A fitted model's guesses (not first-principles results)

Within ML-DFT (r2SCAN), Ca4Pt2Au5 in P2/m is found to have an imaginary part of the interband dielectric function at 0.5 eV of 46.

Ni38PbO39 in P2/c, no. 13 was studied in ML-r2SCAN+U, where its energy offset ΔE to the next same-spin valence band equals 0.08 eV.

Within ML-DFT (r2SCAN), AlInFePtW2 in P1, no. 1 (at 300 K) is found to have a v_median of heat-carrying phonons of 2.3 km s⁻¹.

Within ML-DFT (r2SCAN), Ga6Cu2Pd4S9 in R3, no. 146 is found to have an imaginary part of the interband dielectric function at 2 eV of 5.8.

KAg2PrI6 in C2, no. 5 was studied in ML-r2SCAN+rVV10, where its ρ_calc equals 4.8 g/cm³.

Within ML-r2SCAN+rVV10, Ag2MgGeTe4 in I-42m, no. 121 (at 300 K) is found to have a κ_lat (c axis) of 0.7 W/(m·K).

WMoSe2S2 in P-3m1 was studied in ML-r2SCAN+rVV10, where its longitudinal wave speed c_L equals 3.8 km s⁻¹.

Within ML-DFT (r2SCAN), Ca7Mg3N2 in Cmmm, no. 65 is found to have a longitudinal wave speed c_L of 5.9 km s⁻¹.

the RhPb2/Ge(111) metal-semiconductor junction was studied in ML-r2SCAN with HSE06 band edges (remark: this method failed a lab check), where its Schottky barrier Φ_p equals 0.0 eV.

Sn9Ge6Bi2As10P3 in C2/c was studied in ML-DFT (r2SCAN), where its longitudinal wave speed c_L equals 3.7 km s⁻¹.

Within ML-r2SCAN+rVV10, the (010) surface plane of Ba5Mg2Bi2 in Cmce, no. 64 is found to have a mean in-plane tensile surface stress of 0.2 N/m.

Within ML-r2SCAN+rVV10, C7H12INO6 in P-1, no. 2 is found to have a density-of-states mass of conduction electrons of 8 m₀.